Estimates, from a fitted model

ML-estimated bandgap [electron volts]
Mn2Ge3S5, 1.56
As0.8P0.2, 0.36
Rb3Sb1.7Bi0.3Cl9, 2.72
Ag0.675Ga0.62Sn0.3102Si0.0548S2, 2.38
Cd0.02Zn0.98Se, 2.63
Cd0.95Y0.05O, 2.76
B1.9Zn0.1O3, 5.69
Cs1.84Rb0.16Gd2P2Se9 (#12), 2.26
Cd2As1.82Sb0.18S5, 2.18
PrH3, 2.20
EuHgSiS4, 2.47
Na3Mg7Ni3H23, 3.09
CsPb2Br4.85Cl0.15, 3.64
InAg1.75Bi0.23Sb5.52Se11, 0.89
AlC3Cl2GeH9O, 5.31
SrIn4S7, 2.11